Machine-learning estimates, not calculations

monoclinic HfO2 [P21/c], Ti on Hf's site next to interstitial vanadium (V, which isn't a vacancy)
functional: ML-predicted HSE
remark: shallow levels aren't counted
transition level above valence band (-2/-3): 5.68 eV

4H-SiC [P63mc], Se on C's site next to interstitial F
functional: estimated HSE
binding energy (positive if they attract) (between neutral defects): 3.42 eV

beta-gallium oxide [C2/m, no. 12], F–Nb complex (F_{O}–Nb_{Ga})
functional: ML-estimated HSE
binding energy (positive if they attract) (F_O(+1) + Nb_Ga(+1) → F_O–Nb_Ga(+2)): -0.54 eV

IGZO [P2/m, no. 10], Mn–Nb complex (Mn_{Zn}–Nb_{Ga}), ordered alloy structure
functional: ML-predicted HSE
remark: shallow levels aren't counted
transition level above valence band (+3/+2): 0.63 eV

wurtzite GaN [P63mc], Al on Ga's site next to La on Ga's site
functional: surrogate HSE
binding energy (positive if they attract) (Al_Ga(0) + La_Ga(+1) → Al_Ga–La_Ga(+1)): 0.1 eV

wurtzite aluminum nitride, C–Cd complex (C_{N}–Cd_{Al})
functional: ML-predicted HSE
binding energy (positive if they attract) (C_N(+1) + Cd_Al(+1) → C_N–Cd_Al(+2)): 2.61 eV

α-alumina [R3̄c, no. 167], Li–Sc complex (Li_{Al}–Sc_{Al})
functional: surrogate HSE
remark: shallow levels aren't counted
transition level above valence band (-1/-2): 1.62 eV

quartz (silica) [P3₂21, no. 154], Cu–Ge complex (Cu_{Si}–Ge_{Si})
functional: surrogate HSE
binding energy (positive if they attract) (Cu_Si(-2) + Ge_Si(0) → Cu_Si–Ge_Si(-2)): 0.19 eV

bixbyite indium oxide, Ni–Zn complex (Ni_{In}–Zn_{In})
functional: ML-HSE
remark: shallow levels aren't counted
transition level above valence band (-1/-2): 1.73 eV

silicon [Fd3̄m, no. 227], W–vacancy pair moving on the Si sublattice, diamond-cubic, 2+ charge state
functional: ML-r²SCAN
migration barrier: 2.04 eV

hexagonal lanthanum oxide [P3̄m1, no. 164], C–S complex (C_{O}–S_{O})
functional: ML-HSE
remark: shallow levels aren't counted
transition level below conduction band (0/-2): 1.46 eV

cuprous oxide [Pn3̄m, no. 224], diffusion of interstitial Ca, cuprite, 2+ charge state
functional: ML-estimated HSE
migration barrier: 0.36 eV